Estimated by a model fitted to DFT

tetragonal zirconia, $\mathrm{Ga_{i}}$ diffusion, charge state +1; ML-predicted r2SCAN; migration barrier: 1.65 eV
AlN (P63mc), Pd migration by the interstitial mechanism, wurtzite, charge +2; surrogate r2SCAN; migration barrier: 1.51 eV
rutile tin dioxide, $\mathrm{K_{i}}$ diffusion, charge state +1; ML-predicted r2SCAN; migration barrier: 0.37 eV
rhombohedral lithium tantalate, $\mathrm{Fe_{i}}$ diffusion, charge state +3; estimated r2SCAN; migration barrier: 1.89 eV
polar orthorhombic hafnium oxide, $\mathrm{N_{i}}$ diffusion, charge state +3; ML-predicted HSE06; migration barrier: 1.01 eV
zinc-blende aluminum arsenide, vacancy-assisted diffusion of substitutional W on Al sites, charge state 0; ML-predicted r2SCAN; migration barrier: 2.18 eV
bixbyite yttrium oxide, $\mathrm{Hf_{i}}$ diffusion, charge state +4; ML-predicted r2SCAN; migration barrier: 2.15 eV
TiO2 (I41/amd), Cl migration by the interstitial mechanism, anatase, charge +3; ML-r2SCAN; migration barrier: 1.46 eV
bulk 2H-tungsten disulfide, $\mathrm{Br_{i}}$ diffusion, charge state -1; surrogate HSE06; migration barrier: 1.06 eV
rutile germanium dioxide, $\mathrm{Sb_{i}}$ diffusion, charge state +1; ML-predicted HSE06; migration barrier: 0.86 eV
wurtzite zinc oxide, $\mathrm{Cr_{i}}$ diffusion, charge state +1; ML-r2SCAN; migration barrier: 0.68 eV
zinc-blende gallium arsenide, vacancy-assisted diffusion of substitutional Si on As sites, charge state +2; ML-predicted r2SCAN; migration barrier: 2.22 eV